Machine-learning estimates, not calculations

compound & space group & system & method & remark & result \\
\hline
polar orthorhombic HfO$_2$ & No. 29 & interstitial palladium (Pd$_{i}$) diffusion, 2+ charge state & ML-HSE06 & - & migration barrier 2.34 eV \\
4H-SiC & - & N$_{i}$–Au$_{C}$ complex & estimated HSE06 & shallow levels aren't counted & charge-state transition level (0/-) referenced to the VBM 1.82 eV \\
diamond cubic Si & - & O$_{i}$–Na$_{i}$ complex & ML-HSE06 & - & complex binding energy (Na$_{i}^{+}$ + O$_{i}^{0}$ → (Na$_{i}$-O$_{i}$)$^{+}$, positive means attraction) 0.35 eV \\
α-quartz SiO$_2$ & - & vanadium at an interstitial site adjacent to rhenium at the silicon position & surrogate HSE06 & - & complex binding energy (Re$_{Si}^{2+}$ + vanadium$_{i}^{2+}$ → (Re$_{Si}$-vanadium$_{i}$)$^{4+}$, positive means attraction) -2.07 eV \\